NaBi₃O₄Br₂ (space group Amm2) by ML-DFT-r2SCAN → effective mass of a hole (m*h) 2.01 mₑ
Cu2Ni7Ge7Te8S8 (space group Pm-3m) by ML-DFT-r2SCAN → estimated band gap 0.00 eV
Cu(100)/ZrS₃ monolayer contact by ML-r²SCAN+rVV10 with HSE06 band edges (remark: this method failed a lab check) → n-type SBH 0.25 eV
Ba2SrTaO6 (space group R-3m) by ML-DFT-HSE06 → estimated band gap 0.00 eV
Al₀.₁₈₇₅Ga₀.₈₁₂₅Sb/Al₀.₆₈₇₅Ga₀.₃₁₂₅Sb interface on In₀.₀₆₂₅Ga₀.₉₃₇₅Sb(001) by ML-HSE06+SOC (remark: this method failed a lab check) → conduction band discontinuity ΔEc (positive if higher in Al₀.₆₈₇₅Ga₀.₃₁₂₅Sb) 0.36 eV
glassy Si₂₈.₇Sr₁₁.₂O₄₃.₃N₁₆.₈ by ML-DFT-HSE06 (remark: a learned potential made the glass) → estimated electronic gap counting tail states 4.33 eV
AlPt4Cu7 (space group P-3m1) by ML-DFT-r2SCAN → estimated band gap 0.00 eV
SrBi2Ta2O9 (space group I4/mmm) by ML-DFT-HSE06 → high-frequency dielectric constant 5.14
glaserite-type K₃NaMo₂O₈ (space group P3̄m1) by ML-DFT-r2SCAN → effective mass of a hole (m*h) 7.0 mₑ
yttrium cobalt germanide Y₂Co₅Ge₄ (space group Fmmm), (001) slab by ML-DFT-r2SCAN → vacuum work function 3.78 eV
P3̄m1 CaMg₂Bi₂(0001) on Fd3̄m Ge(110), coincidence cell 2 by ML-r²SCAN+rVV10 (remark: this method failed a lab check) → work of separation 0.93 J/m2
SnB2O3F2 (space group P31m) by ML-DFT-r2SCAN → effective mass of a hole (m*h) 1.72 mₑ